# Values estimated by a neural network for known or invented materials (not calculations)

compound & symmetry & system & functional & remark & result \\
\hline
amorphous Ge24Si11S7Te58 & - & - & ML-r²SCAN+D3 & a learned potential made the glass & estimated band gap excluding tail states 1.1 eV \\
La$_3$LuO$_6$ & R$\bar{3}$ & O vacancy migration, ion charge: -2, path: the easiest & ML-r²SCAN on a learned potential's paths & - & E$_{mig}$ 0.8 eV \\